- Ti0.8La0.2O1.9 deposited on GaAs: ML-r2SCAN with hybrid band edges (remark: a learned potential made the glass; this method failed a lab check) conduction band offset (CBO, the insulator relative to the semiconductor) 0.9 eV
- Al0.9Ta0.1S1.16N0.29 deposited on 4H-SiC: ML-r2SCAN with hybrid band edges (remark: a learned potential made the glass; this method failed a lab check) conduction band offset (CBO, the insulator relative to the semiconductor) 0.7 eV